compound	space group	method	highest long-wavelength LO phonon frequency ωLO [1/cm]
Ga2 O18 Se6 Sr3	No. 167	ML-r2SCAN	862
Gd2 O2 S1	No. 164	ML-r2SCAN	534